These calculated values have been blurred a little, so none is exact

{"compound": "wurtzite GaN", "system": "In in place of one Ga atom next to Sn at a Ga site", "method": "approximate HSE06", "binding energy (positive if they attract) (In_Ga(0) + Sn_Ga(+1) → In_Ga–Sn_Ga(+1)) [eV]": 0.55}